Estimates from a network trained on simulations (not simulated directly).

ML-DFT-r2SCAN gives amorphous S54Zn37Ga9 oxide (remark: a learned potential made the glass) an ε(0) of 7.10. ML-r2SCAN+rVV10 predicts that tetragonal CuAu(001) deposited on cubic Pt(111) (remark: this method failed a lab check) has a work of separation of 4.28 J m-2.